Machine-learning estimates, not calculations

ML-predicted r2SCAN gives interstitial Lu with charge +1 in Cu2O in Pn-3m (cuprite) a migration barrier of 0.56 eV. ML-predicted HSE06 gives Zn at an interstitial site as a nearest neighbour of the Co interstitial in wurtzite ZnO a binding energy (attraction positive) for Co_i(+1) + Zn_i(+2) + 2 e⁻ → Co_i–Zn_i(+1) of -0.32 eV. ML-HSE06 gives the Sn-on-Al substitution with La substituting for Al as its nearest neighbour in corundum (Al2O3) (remark: shallow levels aren't counted) a E(-1/-2) − E_VBM of 8.08 eV. estimated HSE06 predicts that the F_S-O_S complex in zinc-blende ZnS (remark: shallow levels aren't counted) has a ε(+1/-1) referenced to the valence band edge of 2.69 eV.